Predictions of a model fitted to DFT for possibly hypothetical materials (not simulated directly)

| crystal | space group | theory | elastic constant (C66) [GPa] |
|---|---|---|---|
| orthorhombic FAg3In2 | Cmmm | ML-r2SCAN | 15.8 |
| orthorhombic PtRh2Mg3 | Cmmm | ML-r2SCAN | 52.4 |
| orthorhombic AuPd7Hg3CuY5 | Pmmn | ML-r2SCAN | 36.3 |
| triclinic Cu2SrTe2Se6 | P-1 | ML-r2SCAN+rVV10 | 15.4 |
| monoclinic InScSeS2 | P21/m | ML-r2SCAN+rVV10 | 17.1 |
| monoclinic RuLaTm2N4 | C2/m | ML-r2SCAN | 96.0 |
| tetragonal Nb2S | P4/nmm | ML-r2SCAN+rVV10 | 129.8 |
| orthorhombic Nb2NiP4 | Immm | ML-r2SCAN | 107.6 |